Surrogate-model predictions

- diamond cubic Si in Fd-3m, Al on Si's site next to interstitial vanadium (V, which isn't a vacancy): ML-predicted DFT-HSE06 binding energy Eb for Al_Si′ + vanadium_i^{••} → (Al_Si–vanadium_i)^{•} (positive means attraction) 1.17 eV
- SnO2 in P42/mnm, Mn in interstitial configuration [+1], rutile: ML-r2SCAN activation energy for migration 0.42 eV
- anatase TiO2, C at an O site next to an extra, interstitial Na atom: ML-HSE06 (remark: shallow levels aren't counted) ε(+7/+5) referenced to the valence band edge 2.36 eV
- AlN in P63mc, Sb on interstitial sites [0], wurtzite: ML-r2SCAN diffusion barrier 1.34 eV